Estimates for ideal, clean interfaces

Within ML-r²SCAN+rVV10, hafnium(0001) deposited on tantalum disilicide (10−11) (remark: this method has passed no lab check, and failed one on pairs that react) is found to have a reversible work per unit area to separate the interface into two free surfaces of 3.92 J/m^2.
P63/mmc NiAs(10-10) on I41/a CaWO4(001) was studied in ML-r²SCAN+rVV10 (remark: this method failed a lab check: work of separation), where its work per unit area to separate the interface into two free surfaces equals 0.31 J/m^2.
lithium(110) deposited on baddeleyite-structured hafnium oxide (001) was studied in ML-r²SCAN+rVV10 (remark: this method failed a lab check: a work of adhesion's change between two substrates), where its reversible work per unit area to separate the interface into two free surfaces equals 1.51 J/m^2.
F-43m AlP(110) on Fm-3m KF(100) was studied in ML-r²SCAN+rVV10, where its work per unit area to separate the interface into two free surfaces equals 0.28 J/m^2.